Estimates, from a fitted model

Columns: ML-estimated formation enthalpy per atom [eV/atom]; ML-estimated Debye temperature Θ_D [kelvins]; ML-estimated polycrystalline Young's modulus [GPa]; ML-estimated thermal conductivity κ [W/(cm K)]; ML-estimated volume modulus [GPa]
MoC2: -0.06, 894, 562, 0.94, 351
NiPbCl4 (nickel lead chloride): -1.13, 177, 31.0, 0.0092, 28.5
Ni1.61O2.39 (nickel oxide): -1.02, 529, 195, 0.097, 177
intermetallic LiLa2: -0.02, 163, 28.4, 0.104, 24.5
Mg4Re3Si2O14: -2.49, 536, 190, 0.0416, 151
Ti0.2V0.8Se0.89: -0.95, 326, 122, 0.0303, 85
In0.05Sb1.75Bi0.24S2.96: -0.29, 210, 40.5, 0.0083, 31.0
Sr(HO)2: -2.01, 337, 48.4, 0.081, 31.8
NRh: 0.08, 457, 268, 0.51, 285
Sm2Bi2S3I2Cl4: -1.47, 166, 35.4, 0.00488, 29.1
K2BaEr2Te5 (potassium barium erbium telluride): -1.62, 174, 43.6, 0.0119, 29.0
Gd2MnO4 (gadolinium manganese oxide): -3.31, 386, 145, 0.0292, 138
Ge0.91S0.09: -0.06, 309, 91, 0.096, 62
GaH3 (gallium hydride): 0.17, 257, 19.5, 0.060, 8.8
intermetallic Os4Ru: -0.03, 477, 635, 0.92, 390
intermetallic CaLu2 (P6_3/mmc, No. 194): -0.04, 175, 44.6, 0.214, 34.2
K2WF6 (potassium tungsten fluoride): -2.91, 257, 39.5, 0.0201, 30.3
Mg(GaH4)2: 0.00, 273, 19.2, 0.0443, 11.8
N6Ni23: 0.04, 377, 192, 0.232, 195
Nd2NiSeSO10: -2.25, 401, 110, 0.0205, 95
BeH2Li2N2: -0.74, 613, 70, 0.0483, 38.0
Fm-3m TiAlGa2: -0.42, 497, 199, 0.460, 103
SrCu3Se4: -0.66, 217, 50, 0.075, 58
PrH3: -0.60, 392, 112, 0.0458, 75